Machine-learning estimates, not calculations

ML-r2SCAN+rVV10 predicts that the MgCu2-type ScNi2(111)/tetragonal LaOCl(001) interface (remark: this method failed a lab check: work of separation) has an ideal work of separation (W_sep) of 0.6 J m⁻².

ML-r2SCAN+rVV10 gives Fm-3m Co2MnSi(111) on Pm-3m PdCu3(111) an ideal work of separation (W_sep) of 3.3 J m⁻².

ML-r2SCAN+rVV10 predicts that the tetragonal MoSi2(001)/hexagonal HfB2(0001) interface has an ideal work of separation (W_sep) of 4.9 J m⁻².

ML-r2SCAN+rVV10 predicts that the pyrite-type PdAs2(100)/monoclinic Ir4Si5(001) interface has an ideal work of separation (W_sep) of 2.1 J m⁻².